Machine-learned estimates follow: all values approximate what the named method would give, and none is a calculation or measurement. Some random noise has been added.

The entry for the vacancy-centred B3V cluster in Si with one Ta atom in an interstitial position attached records the ML-HSE06 capture energy (drop in energy on adding one neutral interstitial to the neutral cluster) as 4.5 eV.
As for a single Mo interstitial as a nearest neighbour of the Zn_i defect in WS2 (P63/mmc), the pair binding energy (energy of the isolated neutral defects minus that of the neutral pair) with ML-HSE06 comes out at 3.1 eV.
At the ML-r2SCAN level, the work of separation for the interface between Rh(001) and ZrO2(100) (polar orthorhombic hafnia structure) containing 11.7 atoms of H per square nanometre (remark: not checked against measurements) is 0.72 J/m².
Evaluating the work of separation for an overlayer of Ag(001) on tetragonal zirconia-type ZrO2(101) with 9.5 B atoms per square nanometre at the buried interface (remark: not checked against measurements) with ML-r2SCAN gives about 1.0 J/m2.
